Surrogate-model predictions for possibly hypothetical materials:

With ML-r2SCAN+rVV10, we obtain for Au(001)/Ca-terminated CaZrO₃(010) (remark: this method failed a lab check) a work of separation (WoS) of 0.93 J/m².
Calculations on Mg(0001)/Al-terminated LiAlO₂(101) with ML-r2SCAN+rVV10 (remark: this method failed a lab check) yield a work of separation (WoS) of 1.35 J/m².
Calculations on V(110)/ZnGa₂O₄(001) with ML-r2SCAN+rVV10 (remark: this method failed a lab check) yield a work of separation (WoS) of 2.49 J/m².
With ML-r2SCAN+rVV10, we obtain for Pt₃Sn(111)/LaScO₃(010) (remark: this method failed a lab check) a work of separation (WoS) of 1.40 J/m².
Calculations on NiAl(110)/MgSiN₂(100) with ML-r2SCAN+rVV10 (remark: this method failed a lab check) yield a work of separation (WoS) of 2.00 J/m².
With ML-r2SCAN+rVV10, we obtain for Ir(111)/YAlO₃(010) (remark: this method failed a lab check) a work of separation (WoS) of 1.96 J/m².
With ML-r2SCAN+rVV10, we obtain for Mg(0001) on Al-ended AlB2(0001) (aluminium diboride structure) (remark: this method failed a lab check) a work of separation (WoS) of 1.85 J/m².
Calculations on Al₃Sc(111)/AlN(10−10) with ML-r2SCAN+rVV10 (remark: this method failed a lab check) yield a work of separation (WoS) of 2.14 J/m².
Calculations on Mo(110) on IrSi(010) (MnP structure) with ML-r2SCAN+rVV10 (remark: this method failed a lab check) yield a work of separation (WoS) of 4.77 J/m².
With ML-r2SCAN+rVV10, we obtain for Re(0001)/Si₂N₂O(010) (remark: this method failed a lab check) a work of separation (WoS) of 2.50 J/m².
Calculations on Pt₃Sn(111)/rutile-structured TiO₂(101) with ML-r2SCAN+rVV10 (remark: this method failed a lab check) yield a work of separation (WoS) of 0.91 J/m².
With ML-r2SCAN+rVV10, we obtain for NiAl(110)/zinc blende-structured SiC(110) (remark: this method failed a lab check) a work of separation (WoS) of 2.83 J/m².
Calculations on Pd(001)/MgTiO₃(0001) with ML-r2SCAN+rVV10 (remark: this method failed a lab check) yield a work of separation (WoS) of 1.04 J/m².
With ML-r2SCAN+rVV10, we obtain for K(110)/CaTiO₃(001) (remark: this method failed a lab check) a work of separation (WoS) of 0.70 J/m².
Calculations on Al(111)/ScN(001) with ML-r2SCAN+rVV10 (remark: this method failed a lab check) yield a work of separation (WoS) of 1.30 J/m².
With ML-r2SCAN+rVV10, we obtain for Li(110) on ZrO2-ended BaZrO3(001) (cubic perovskite structure) (remark: this method failed a lab check) a work of separation (WoS) of 1.16 J/m².
With ML-r2SCAN+rVV10, we obtain for In(101)/WSi₂(110) (remark: this method failed a lab check) a work of separation (WoS) of 1.82 J/m².
Calculations on Au(111)/TaB(101) with ML-r2SCAN+rVV10 (remark: this method failed a lab check) yield a work of separation (WoS) of 2.96 J/m².
With ML-r2SCAN+rVV10, we obtain for Li(110)/RuO₂(101) (remark: this method failed a lab check) a work of separation (WoS) of 3.46 J/m².
With ML-r2SCAN+rVV10, we obtain for CuAu(101)/LaScO₃(001) (remark: this method failed a lab check) a work of separation (WoS) of 1.11 J/m².
With ML-r2SCAN+rVV10, we obtain for CuZn(110) on MgSiN2(100) (β-NaFeO2 structure) (remark: this method failed a lab check) a work of separation (WoS) of 1.77 J/m².
Calculations on Re(0001)/KCl(110) with ML-r2SCAN+rVV10 (remark: this method failed a lab check) yield a work of separation (WoS) of 0.52 J/m².
With ML-r2SCAN+rVV10, we obtain for Ti(0001)/C49-structured TiSi₂(001) (remark: this method failed a lab check) a work of separation (WoS) of 4.37 J/m².
With ML-r2SCAN+rVV10, we obtain for Ni(001) on Li2SiO3(100) (lithium metasilicate structure) (remark: this method failed a lab check) a work of separation (WoS) of 0.75 J/m².